Estimated by a model fitted to DFT

Compound  Space group  Case  Method  Result
2H-molybdenum(IV) sulfide  #194  K interstitial paired with a C dopant on a S site  surrogate HSE06  binding energy for neutral pair from neutral constituents (> 0 is attractive) 1.54 eV
bixbyite indium sesquioxide  -  Mn dopant on an In site paired with a Ca dopant on an In site  ML-HSE06  binding energy for neutral pair from neutral constituents (> 0 is attractive) 1.46 eV
cubic gallium(III) phosphide  -  H interstitial paired with the F interstitial  surrogate HSE06  binding energy for (F_i–H_i)⁰ from F_i¹⁻ + H_i¹⁺ (> 0 is attractive) 1.22 eV
4H-carborundum  -  C interstitial paired with a Sn dopant on a C site  ML-predicted HSE06  binding energy for (Sn_C–C_i)²⁻ from Sn_C⁰ + C_i²⁻ (> 0 is attractive) 0.53 eV
monoclinic HfZrO4 (hafnium zirconate)  #7  Ti dopant on a Zr site paired with a Ta dopant on a Hf site, ordered mixed crystal  ML-estimated HSE06  binding energy for (Ta_Hf–Ti_Zr)⁵⁻ from Ta_Hf³⁻ + Ti_Zr²⁻ (> 0 is attractive) -0.55 eV
tetragonal HfSiO4 (hafnium orthosilicate)  #141  silicon–hafnium divacancy  surrogate HSE06  binding energy for (v_Hf–v_Si)⁸⁻ from v_Hf⁴⁻ + v_Si⁴⁻ (> 0 is attractive) -2.71 eV
rutile titania  -  Li dopant on a Ti site paired with a Ca dopant on a Ti site  ML-predicted HSE06  binding energy for (Ca_Ti–Li_Ti)³⁻ from Ca_Ti²⁻ + Li_Ti¹⁻ (> 0 is attractive) 0.25 eV
β-trisilicon tetranitride  #176  missing N atom paired with a La dopant on a Si site  ML-HSE06  binding energy for (La_Si–v_N)²⁻ from La_Si¹⁻ + v_N¹⁻ (> 0 is attractive) 1.78 eV
monoclinic InGaZnO4 (indium gallium zinc oxide)  #10  O interstitial paired with a Zr dopant on an In site, ordered mixed crystal  ML-predicted HSE06  binding energy for EF = Ev + Eg/2 (> 0 is attractive) 0.32 eV
zinc-blende InP  F-43m  Si on P's site next to interstitial Cr  estimated HSE06  binding energy for (Si_P–Cr_i)¹⁺ from Si_P¹⁻ + Cr_i²⁺ (> 0 is attractive) 1.01 eV
monoclinic zirconium oxide  -  Se dopant on an O site paired with a Mg dopant on a Zr site  ML-HSE06  binding energy for neutral pair from neutral constituents (> 0 is attractive) 2.67 eV
wurtzite gallium(III) nitride  #186  H interstitial paired with the Cl interstitial  ML-predicted HSE06  binding energy for (Cl_i–H_i)⁰ from Cl_i¹⁻ + H_i¹⁺ (> 0 is attractive) 1.45 eV